Surrogate-model predictions

a film of Ru(0001) on SrMoO3(110) (cubic perovskite structure) was studied in ML-r²SCAN+rVV10 (remark: this method has passed no lab check, and failed one on pairs that react), where its separation work equals 2.3 J/m2.

Within ML-r²SCAN+rVV10, RbLaO2(0001) (R-3m) deposited on CaH2(100) (Pnma) is found to have an ideal work of separation (W_sep) of 0.26 J/m2.

Within ML-r²SCAN+rVV10, a film of Hf(0001) on ZrO2(110) (polar orthorhombic hafnia structure) (remark: this method failed a lab check: a work of adhesion's change between two substrates) is found to have a separation work of 2.41 J/m2.

VTc(111) (Pm-3m) deposited on TaB2(0001) (P6/mmm) was studied in ML-r²SCAN+rVV10, where its ideal work of separation (W_sep) equals 4.97 J/m2.

Co(111) (Fm-3m) deposited on CuGaTe2(110) (I-42d) was studied in ML-r²SCAN+rVV10 (remark: this method failed a lab check: work of separation), where its ideal work of separation (W_sep) equals 1.7 J/m2.

Within ML-r²SCAN+rVV10, CrB(111) (Cmcm) deposited on CrO2(101) (P42/mnm) is found to have an ideal work of separation (W_sep) of 3.01 J/m2.

Within ML-r²SCAN+rVV10, a film of Au(111) on Zr-terminated SrZrO3(101) (orthorhombic perovskite structure) (remark: this method failed a lab check: a work of adhesion's change between two substrates) is found to have a separation work of 1 J/m2.

Within ML-r²SCAN+rVV10, Mo2GaC(0001) (P63/mmc) deposited on CaF2(110) (Fm-3m) (remark: this method failed a lab check: work of separation) is found to have an ideal work of separation (W_sep) of 0.94 J/m2.

PdTe(10-10) (P63/mmc) deposited on Pd4S(100) (P-421c) was studied in ML-r²SCAN+rVV10, where its ideal work of separation (W_sep) equals 2.18 J/m2.

Within ML-r²SCAN+rVV10, a film of CuPd(110) on TaN-terminated Ta2N(10−11) (ε-Fe2N structure) (remark: this method has passed no lab check, and failed one on pairs that react) is found to have a separation work of 3.16 J/m2.

SrMg(100) (Pm-3m) deposited on BaMgF4(010) (Cmc21) was studied in ML-r²SCAN+rVV10 (remark: this method failed a lab check: work of separation), where its ideal work of separation (W_sep) equals 0.62 J/m2.

Within ML-r²SCAN+rVV10, TiTc(100) (Pm-3m) deposited on W(110) (Im-3m) is found to have an ideal work of separation (W_sep) of 5.9 J/m2.

a film of CuPd(110) on Mg-terminated MgB2(0001) (aluminium diboride structure) was studied in ML-r²SCAN+rVV10 (remark: this method has passed no lab check, and failed one on pairs that react), where its separation work equals 3.48 J/m2.

Within ML-r²SCAN+rVV10, Fm-3m LaTe(100) on Pm-3n W(100) is found to have an ideal work of separation (W_sep) of 2.12 J/m2.

Ti2N(110) (P42/mnm) deposited on Ir4Si5(100) (P21/m) was studied in ML-r²SCAN+rVV10, where its ideal work of separation (W_sep) equals 4.31 J/m2.

Within ML-r²SCAN+rVV10, a film of Be(0001) on N-terminated Ta2N(11−21) (ε-Fe2N structure) (remark: this method has passed no lab check, and failed one on pairs that react) is found to have a separation work of 2.68 J/m2.